Predictions of a model fitted to DFT

- Ba dissolved in Pt at 600 K: ML-r2SCAN free energy of segregation to grain boundaries -2.0 eV
- F dissolved in Cu at 850 K: ML-r2SCAN free energy of segregation to grain boundaries -0.9 eV